Task: estimate the ML-HSE06 + spin-orbit coupling result for the InAlN (37.5% In)/CdZnO (6.25% Cd) interface on a (10−10) ZnO substrate (remark: this method failed a lab check).
Answer: conduction band offset of Cd0.0625Zn0.9375O with respect to In0.375Al0.625N -0.2 eV